According to ML-r2SCAN, a largely disordered LaRe gate electrode on ZrO2 (remark: a learned potential made the glass) has a unrelaxed work of separation of 4.12 J/m².